ML estimates for materials that may not exist.

When a neutral Mo monovacancy in ZrNb5Mo6 (Immm) (Mo-rich chemical potentials) is calculated with ML-r²SCAN, the formation energy is 2.9 eV. When a neutral O monovacancy in Zr7Mo16SiO64 (C2/m) (O-rich chemical potentials) is calculated with ML-r²SCAN, the formation energy is 3.8 eV. We ran ML-r²SCAN on a neutral O vacancy in Y2SiO5 (P21/c) (O-rich) and found that its formation energy is 5.9 eV. We ran ML-r²SCAN on a neutral O monovacancy in NaNp4O12 (Immm) (O-rich chemical potentials) and found that its formation energy is 1.4 eV. When a neutral O vacancy in SrIn2GeO6 (Iba2) (O-rich) is calculated with ML-r²SCAN+U, the formation energy is 3.6 eV. When a neutral O vacancy in Na6Sr4Ti17O32 (P21) (O-rich) is calculated with ML-r²SCAN+U, the formation energy is 6.0 eV. When a neutral Sn monovacancy in YCu2Sn2 (I4/mmm) (Sn-rich chemical potentials) is calculated with ML-r²SCAN, the formation energy is 1.3 eV. We ran ML-r²SCAN on a neutral Ca monovacancy in CaC4O4·2H2O (C2/c) (Ca-rich chemical potentials) and found that its formation energy is 10.4 eV.